A fitted model's guesses for materials that may not exist

ML-r2SCAN run on tetragonal GaMo₈ in I4/mmm, (211) slab finished: work function = 4.2 eV